Surrogate-model predictions

{"formula": "hexagonal La2O3", "case": "B occupying one La site with interstitial H as its nearest neighbour", "xc": "ML-HSE06", "remark": "shallow levels aren't counted", "transition level below conduction band (-1/-3) [eV]": 0.49}
{"formula": "monoclinic HfO2", "case": "substitutional N on the O site and interstitial Cr on neighbouring sites", "xc": "ML-HSE06", "remark": "shallow levels aren't counted", "depth of the +8/+7 level below the CBM [eV]": 5.34}
{"formula": "germanium", "case": "Zn_Ge substitutional defect with a vacancy left by a missing Ge atom as its nearest neighbour", "xc": "ML-HSE06", "remark": "shallow levels aren't counted", "CBM-referenced depth of ε(-2/-3) [eV]": 0.11}
{"formula": "β-Si3N4", "case": "nearest-neighbour pair of Ga on the N sublattice and I substituting for N", "xc": "estimated HSE06", "remark": "shallow levels aren't counted", "+1/0 thermodynamic level below the CBM [eV]": 2.41}
{"formula": "alpha-quartz SiO2", "sg": "P3221", "case": "1NN complex of the Cr_i defect with a single Cu interstitial", "xc": "estimated HSE06", "remark": "shallow levels aren't counted", "+2/+1 level below the conduction band minimum [eV]": 4.54}
{"formula": "bixbyite In2O3", "case": "complex of an interstitial F atom and one C atom in place of a host In atom at nearest-neighbour separation", "xc": "ML-HSE06", "remark": "shallow levels aren't counted", "charge transition level (+1/0) below the conduction band minimum [eV]": 1.46}
{"formula": "sapphire (Al2O3)", "case": "beryllium atom occupying an aluminum site next to substitutional beryllium on the aluminum sublattice", "xc": "ML-predicted HSE06", "remark": "shallow levels aren't counted", "transition level below conduction band (+1/0) [eV]": 7.11}
{"formula": "hafnon (HfSiO4)", "case": "K replacing a Si atom paired with an Y_Hf substitution", "xc": "ML-HSE06", "remark": "shallow levels aren't counted", "transition level below conduction band (0/-1) [eV]": 5.52}